Surrogate-model predictions

At the ML-r2SCAN+rVV10 level, Na(110) on a Sr-terminated orthorhombic perovskite-structured SrZrO3(101) substrate (remark: this method failed a lab check: a work of adhesion's change between two substrates) shows a work of separation of 0.51 J/m^2. At the ML-r2SCAN+rVV10 level, Pd(111) on a MnP-structured PtSi(011) substrate (remark: this method has passed no lab check, and failed one on pairs that react) shows a work of separation of 3.69 J/m^2. At the ML-r2SCAN+rVV10 level, AuBr(001) on a MgSiAs2(101) substrate shows a work of separation of 0.29 J/m^2. According to ML-r2SCAN+rVV10, YPt3(100) on a PtAs2(100) substrate (remark: this method failed a lab check: work of separation) has a work of separation of 2.98 J/m^2.